Estimates for ideal, clean interfaces

estimated r2SCAN+rVV10 run on Hf2Si (101) (I4/mcm)/VNi3 (001) (I4/mmm) interface finished: work of separation = 4.08 J m-2
estimated r2SCAN+rVV10 run on P-3m1 Ta2C(0001) on Pm-3m CoGa(110) finished: work of separation = 4.68 J m-2
estimated r2SCAN+rVV10 run on I4/mcm V5Si3(101) on Pnma YFeO3(110) (remark: this method failed a lab check: work of separation) finished: work of separation = 2.87 J m-2
estimated r2SCAN+rVV10 run on InTe (100) (Fm-3m)/HfGe2 (010) (Cmcm) interface finished: work of separation = 1.1 J m-2
estimated r2SCAN+rVV10 run on TiAl3 (101) (I4/mmm)/PbTe (100) (Fm-3m) interface (remark: this method failed a lab check: work of separation) finished: work of separation = 1.47 J m-2
estimated r2SCAN+rVV10 run on Y (0001)/NbC (110) stack (remark: this method has passed no lab check, and failed one on pairs that react) finished: work of separation = 4.31 J m-2
estimated r2SCAN+rVV10 run on Pt (100) (Fm-3m)/K (100) (Im-3m) interface finished: work of separation = 1.95 J m-2
estimated r2SCAN+rVV10 run on Mo2N (001) (I41/amd)/PdCu3 (100) (Pm-3m) interface finished: work of separation = 3.11 J m-2